Surrogate-model predictions for materials that may not exist

ML-r2SCAN+U and HSE06 predicts that MnScTiO5 (P21/m) has a total (electronic + ionic) dielectric constant of 19.6. ML-r2SCAN+U and HSE06 gives MgV3S6 (P1) a total (electronic + ionic) dielectric constant of 16.3. ML-PBEsol+U gives Sc7Ni4WO17 (P-1) a total (electronic + ionic) dielectric constant of 19.4. ML-r2SCAN and r2SCAN+rVV10 predicts that LaTmSc2S6 (P-1) has a total (electronic + ionic) dielectric constant of 18.8. ML-r2SCAN+U and HSE06 predicts that Zn3GaP2W2O12 (Pm) has a total (electronic + ionic) dielectric constant of 10.7. ML-r2SCAN+U, with HSE06's ε∞ predicts that SrFePO5 (C2/c) has a total (electronic + ionic) dielectric constant of 14.8. ML-r2SCAN and HSE06 gives PtSnO4 (Pmn21) a total (electronic + ionic) dielectric constant of 11.3. ML-r2SCAN+U and HSE06 predicts that ZnMnO2 (I-42d) has a total (electronic + ionic) dielectric constant of 8.5. ML-r²SCAN predicts that Rb2SrOs2O7 (I4/mmm) has a total (electronic + ionic) dielectric constant of 22.8. ML-r2SCAN+U and HSE06 predicts that As5CrO8 (C2/m) has a total (electronic + ionic) dielectric constant of 7.8. ML-r²SCAN predicts that MgAl2TiN4 (Pc) has a total (electronic + ionic) dielectric constant of 10.2. ML-r²SCAN predicts that Ca3Nd4O9 (R3) has a total (electronic + ionic) dielectric constant of 20.9. ML-r²SCAN predicts that SrCdZn2F8 (I-4) has a total (electronic + ionic) dielectric constant of 12.8. ML-r²SCAN gives CaCe2NbN5 (P21/m) a total (electronic + ionic) dielectric constant of 48.2. ML-r2SCAN+U, with HSE06's ε∞ gives LuV2O6 (Amm2) a total (electronic + ionic) dielectric constant of 20.7. ML-r²SCAN gives SrLaAlTiO6 (F-43m) a total (electronic + ionic) dielectric constant of 39.6. ML-r²SCAN predicts that Ca3AlAs3 (Pnma) has a total (electronic + ionic) dielectric constant of 16.5. ML-r2SCAN+U and HSE06 gives Cs4PbFeO6 (Amm2) a total (electronic + ionic) dielectric constant of 9.9. ML-r²SCAN predicts that Al3AgF11 (Cmcm) has a total (electronic + ionic) dielectric constant of 6.15. ML-r2SCAN+D4 predicts that Sr2SnBrCl2 (R-3m) has a total (electronic + ionic) dielectric constant of 9.4. ML-r²SCAN gives CaSn2O5 (P-1) a total (electronic + ionic) dielectric constant of 13.9. ML-r2SCAN and r2SCAN+rVV10 predicts that Sr4Bi2O (P21/c) has a total (electronic + ionic) dielectric constant of 19.6. ML-r²SCAN gives Eu(TeO3)Cl (Pnma) a total (electronic + ionic) dielectric constant of 11.3. ML-r²SCAN predicts that Ca2Hf5O12 (P-1) has a total (electronic + ionic) dielectric constant of 17.9. ML-r2SCAN and HSE06 predicts that Na5Sm5Hf2Ti3O20 (P4) has a total (electronic + ionic) dielectric constant of 20.3. ML-r2SCANh gives LiAl5Zn2Te10 (F222) a total (electronic + ionic) dielectric constant of 8.9. ML-r²SCAN gives AlBrCl2O9 (C2/c) a total (electronic + ionic) dielectric constant of 5.66. ML-r²SCAN predicts that Ca2ZnNiO4 (P-3) has a total (electronic + ionic) dielectric constant of 16.1. ML-r²SCAN predicts that Zr2Sc3CuO10 (Imm2) has a total (electronic + ionic) dielectric constant of 26.9. ML-r2SCAN and r2SCAN+rVV10 gives ReGa2Sn (P42/mnm) a total (electronic + ionic) dielectric constant of 31.9. ML-r2SCAN and HSE06 gives TlPF6 (R-3) a total (electronic + ionic) dielectric constant of 9.2. ML-r²SCAN predicts that Rb4Be3Zn2B2O10 (P-1) has a total (electronic + ionic) dielectric constant of 7.1.